Estimated by a model fitted to DFT

According to ML-estimated HSE06, one Cd atom in place of a host Si atom and the Sn-on-Si substitution on neighbouring sites in β-Si3N4 has a binding energy associated with Cd_Si(0) + Sn_Si(0) → Cd_Si–Sn_Si(0) of 0.17 eV. At the ML-estimated HSE06 level, W at a site normally held by Hf and one Mo atom in place of a host Hf atom on neighbouring sites in polar orthorhombic HfO2 (remark: shallow levels aren't counted) shows a -5/-6 charge-state transition energy above the VBM of 5.59 eV. At the estimated HSE06 level, Au on Si's site next to Si on C's site in 4H-SiC (space group P63mc) shows a binding energy (positive if they attract) (Au_Si(-1) + Si_C(0) → Au_Si–Si_C(-1)) of 1.42 eV. At the ML-predicted HSE06 level, the B_Si-Y_Si complex in α-quartz SiO2 shows a binding energy (attraction positive) for B_Si(0) + Y_Si(+1) → B_Si–Y_Si(+1) of 2 eV. According to surrogate HSE06, the Re interstitial carrying total charge +1 in Y3Al5O12 (garnet) has a long-range migration barrier of 1.43 eV. According to ML-estimated HSE06, Ca on Ga's site next to Ti on Ga's site in wurtzite GaN (space group P63mc) (remark: shallow levels aren't counted) has a +1/0 thermodynamic level (from VBM) of 0.13 eV. According to surrogate HSE06, Ca on Mo's site next to a vacancy of Mo in 2H-MoS2 (space group P63/mmc) has a binding energy (positive if they attract) (Ca_Mo(-2) + v_Mo(-1) → Ca_Mo–v_Mo(-3)) of 0.78 eV. According to ML-HSE06, Al interstitial with charge +1 in ZrSiO4 (zircon-type) has a kinetic barrier to long-range diffusion of 1.22 eV. At the ML-predicted r2SCAN level, Re_i in charge state +3 in wurtzite AlN shows a kinetic barrier to long-range diffusion of 2.34 eV. According to surrogate HSE06, Na on Zr's site next to Zn on Zr's site in monoclinic ZrO2 (remark: shallow levels aren't counted) has a location of ε(+1/-1) above the valence band edge of 0.7 eV. According to estimated HSE06, the Fe_Hf-W_Zr pair in HfZrO4 (space group Pc) (an ordered alloy) has a pair binding energy for a Fermi level at mid-gap of 0.47 eV. At the ML-HSE06 level, chlorine on the oxygen site paired with magnesium replacing an yttrium atom in bixbyite Y2O3 (remark: shallow levels aren't counted) shows a E_C − ε(0/-1) of 0.26 eV. At the ML-HSE06 level, the nearest-neighbour configuration of the Be_i defect and substitutional Y on the Sn site in rutile SnO2 shows a pair binding energy for a Fermi level at the valence band's top of 0.35 eV. At the estimated HSE06 level, a complex of an extra, interstitial hydrogen atom and a Li_i interstitial in litharge-type SnO shows a binding energy (attraction positive) for H_i(+1) + Li_i(+1) → H_i–Li_i(+2) of -0.03 eV. According to surrogate HSE06, Al on Si's site next to Na on Si's site in sinoite (Si2N2O) has a binding energy associated with Al_Si(-1) + Na_Si(-3) → Al_Si–Na_Si(-4) of -1.88 eV. At the estimated HSE06 level, a B_Ga substitution paired with a Fe atom at an interstitial site in zinc-blende GaP (space group F-43m) shows an equilibrium binding energy at mid-gap of 0.24 eV. At the ML-HSE06 level, the Zn_Al-Zn_La complex in rhombohedral LaAlO3 (remark: shallow levels aren't counted) shows a position of the -1/-2 level above the VBM of 0.98 eV. At the ML-HSE06 level, a nearest-neighbor pair of Y at a Ge site and substitutional Na on the Ge sublattice in rutile GeO2 shows a neutral-state association energy of 1.47 eV. According to surrogate HSE06, Ag on Si's site next to Bi on Si's site in diamond cubic Si (remark: shallow levels aren't counted) has a transition level for +1/0 relative to the VBM of 0.33 eV. According to ML-predicted HSE06, a complex of phosphorus on the germanium site and interstitial cobalt in Ge-I has a binding energy (positive if they attract) (P_Ge(+1) + Co_i(+1) + 2 e⁻ → P_Ge–Co_i(0)) of -0.11 eV. At the ML-r2SCAN level, Zn_C + V_C complex [-1] in C (diamond-cubic) shows a migration enthalpy of 8.39 eV. According to ML-predicted HSE06, the Se_S-Li_i pair in tungstenite (WS2) (space group P63/mmc) has a fixed-charge binding energy for Se_S(0) + Li_i(+1) → Se_S–Li_i(+1) of -0.09 eV. According to ML-HSE06, Sr on the Ga sublattice and a single As vacancy side by side in zinc-blende GaAs (remark: shallow levels aren't counted) has a charge transition level (0/-2) below the conduction band minimum of 0.25 eV. According to ML-estimated HSE06, silver at a zinc site paired with molybdenum substituting for zinc in wurtzite ZnO (remark: shallow levels aren't counted) has a charge transition level (+3/+2) below the conduction band minimum of 2.38 eV.